ordered Ga0.5Al0.5Se0.5S0.5 (space group P6_3mc), (10-12) slab, from the bulk band edges; ML-HSE; IP 5.92 eV
Zn3Rb2SiAs4 (space group Ibam); ML-G0W0 with spin-orbit coupling; predicted electronic band gap 1.41 eV
amorphous Sn78As22 oxide; ML-r2SCAN+rVV10 (remark: a learned potential made the glass); E 108 GPa
Al3Sc(111) bonded to ZrO2(111) (baddeleyite type); ML-r2SCAN+rVV10 with HSE06 band edges; electron Schottky barrier 1.00 eV